Estimates from a network trained on simulations for possibly hypothetical materials

[ML-r²SCAN] TiNb2Rh9 in P4/mmm: imaginary permittivity ε″ at 633 nm = 45.6
[ML-r²SCAN] V9Ga2BiC3 in P-62m, #189: stiffness coefficient c44 = 81.7 GPa